crystal  method  remark  result
Al0.5625Ga0.4375As0.0625Sb0.9375/Al0.6875Ga0.3125As0.5625P0.4375 on InP(110)  ML-HSE06 + SOC  this method failed a lab check  conduction band discontinuity ΔE$_{c}$ (positive if higher in Al$_{0.6875}$Ga$_{0.3125}$As$_{0.5625}$P$_{0.4375}$) -0.21 eV
Ge/Al$_{0.1875}$Ga$_{0.8125}$As$_{0.1875}$P$_{0.8125}$ heterostructure on a (001) Si$_{0.5}$Ge$_{0.5}$ substrate  ML-HSE06 + SOC  this method failed a lab check  conduction band discontinuity ΔE$_{c}$ (positive if higher in Al$_{0.1875}$Ga$_{0.8125}$As$_{0.1875}$P$_{0.8125}$) -0.06 eV
In0.5Al0.3125Ga0.1875As/Al0.9375Ga0.0625As0.3125P0.6875 on GaSb(001)  ML-HSE06 + SOC  this method failed a lab check  conduction band discontinuity ΔE$_{c}$ (positive if higher in Al$_{0.9375}$Ga$_{0.0625}$As$_{0.3125}$P$_{0.6875}$) 0.16 eV
MgS$_{0.1875}$Se$_{0.8125}$/In$_{0.4375}$Ga$_{0.5625}$As$_{0.75}$Sb$_{0.25}$ heterostructure on a (110) AlAs$_{0.5}$Sb$_{0.5}$ substrate  ML-HSE06 + SOC  this method failed a lab check  conduction band discontinuity ΔE$_{c}$ (positive if higher in In$_{0.4375}$Ga$_{0.5625}$As$_{0.75}$Sb$_{0.25}$) -0.86 eV
Al$_{0.0625}$Ga$_{0.9375}$As$_{0.5}$P$_{0.5}$/In$_{0.9375}$Ga$_{0.0625}$P heterostructure on a (001) In$_{0.125}$Al$_{0.875}$As substrate  ML-HSE06 + SOC  this method failed a lab check  conduction band discontinuity ΔE$_{c}$ (positive if higher in In$_{0.9375}$Ga$_{0.0625}$P) -0.35 eV
Zn$_{0.0625}$Mg$_{0.9375}$S$_{0.75}$Se$_{0.25}$/In$_{0.3125}$Al$_{0.3125}$Ga$_{0.375}$As heterostructure on a (001) MgS$_{0.3125}$Se$_{0.6875}$ substrate  ML-HSE06 + SOC  this method failed a lab check  conduction band discontinuity ΔE$_{c}$ (positive if higher in In$_{0.3125}$Al$_{0.3125}$Ga$_{0.375}$As) -0.57 eV
Si$_{0.625}$Ge$_{0.34375}$Sn$_{0.03125}$/Si$_{0.6875}$Ge$_{0.28125}$Sn$_{0.03125}$ heterostructure on a (110) GaAs substrate  ML-HSE06 + SOC  this method failed a lab check  conduction band discontinuity ΔE$_{c}$ (positive if higher in Si$_{0.6875}$Ge$_{0.28125}$Sn$_{0.03125}$) -0.04 eV
MgS/In$_{0.5625}$Al$_{0.4375}$P heterostructure on a (001) GaAs substrate  ML-HSE06 + SOC  this method failed a lab check  conduction band discontinuity ΔE$_{c}$ (positive if higher in In$_{0.5625}$Al$_{0.4375}$P) -0.30 eV